A fitted model's guesses for possibly hypothetical materials (not simulated directly):

strontium indium sulfide (Sr3In2S6) (space group I4/mmm, no. 139), sulfur hopping between interstitial positions, ion charge: -2, path: the easiest; ML-r2SCAN on a learned potential's paths; migration barrier 0.55 eV